Task: estimate the ML-r2SCAN+rVV10 result for Ca4SbTe7 [P-4m2, No. 115].
Answer: plasma frequency ω_p 4.83 eV

Q: What does ML-r2SCAN with HSE06's shift give for amorphous 64ZnO-21SiO2-15WO3 (mol%) (remark: a learned potential made the glass; this method failed a lab check)?
A: The estimated optical band gap (Tauc) is 4.02 eV.

Task: estimate the ML-r²SCAN result for amorphous 75.3SiO2-21.6SrO-3.1Al2O3 (mol%) (remark: a learned potential made the glass).
Answer: ε_s 6.18

Q: What does ML-r2SCAN with hybrid band edges give for amorphous Nd0.6Al0.4O0.91N0.39 on 4H-SiC (remark: a learned potential made the glass; this method failed a lab check; 4f levels left out)?
A: The conduction-band offset ΔE_c (Nd0.6Al0.4O0.91N0.39 relative to 4H-SiC) is 0.12 eV.